Surrogate-model predictions

With surrogate HSE06, we obtain for Br on the O sublattice immediately neighbouring substitutional Re on the Zn site in InGaZnO4 [P2/m] (an ordered alloy) (remark: shallow levels aren't counted) a transition level above valence band (+5/+4) of 0.78 eV.

With surrogate HSE06, we obtain for a complex of the Ba_Zr substitutional defect and the W-on-Zr substitution at nearest-neighbour separation in monoclinic ZrO2 a binding energy (positive if they attract) (between neutral defects) of 4.46 eV.

Calculations on one Cu atom in place of a host B atom next to the Cl_N substitutional defect in hexagonal BN with surrogate HSE06 (remark: shallow levels aren't counted) yield an energy of the -1/-2 transition above the valence band top of 5.46 eV.

Calculations on the nearest-neighbour pair of an extra Ni atom between lattice sites and interstitial H in wurtzite ZnO with ML-estimated HSE06 yield a binding energy for E_F pinned at mid-gap of -0.42 eV.

With ML-HSE06 hybrid DFT, we obtain for a defect pair of titanium substituting for silicon and vanadium at an interstitial site in beta-Si3N4 an Eb (Ti(Si)⁻¹ + vanadium(i)⁺¹ ⇌ (Ti(Si)-vanadium(i))⁰, positive = bound) of 1.59 eV.

Calculations on a vacancy on the zirconium site paired with an oxygen atom at an interstitial site in HfZrO4 [Pc] (an ordered alloy) with estimated HSE06 (remark: shallow levels aren't counted) yield a thermodynamic charge transition level (+2/0) from the valence band of 1.04 eV.

With surrogate HSE06, we obtain for C on the In site paired with Ge at an In site in bixbyite In2O3 [Ia-3] (remark: shallow levels aren't counted) a +2/+1 level relative to the VBM of 2.58 eV.

With surrogate HSE06, we obtain for a complex of phosphorus substituting for nitrogen and yttrium replacing a gallium atom in hexagonal GaN a binding energy of the pair in charge state 0 of -0.44 eV.

With ML-estimated HSE06, we obtain for the nearest-neighbour configuration of one Hf atom in place of a host Si atom and the Se-on-O substitution in low quartz (SiO2) (remark: shallow levels aren't counted) a transition level above valence band (-1/-2) of 7.27 eV.

With ML-HSE06, we obtain for Cr replacing a Ge atom next to Ni substituting for Ge in diamond-cubic Ge a binding energy (positive if they attract) (Fermi level at the valence band's top) of 0.37 eV.

With ML-predicted HSE06, we obtain for Ga on O's site next to Nb on Al's site in θ-Al2O3 (remark: shallow levels aren't counted) a -1/-2 level, VBM-referenced of 6.5 eV.

With surrogate HSE06, we obtain for the F_C-Mn_i complex in C [Fd-3m] (remark: shallow levels aren't counted) a transition level above valence band (+1/0) of 2.12 eV.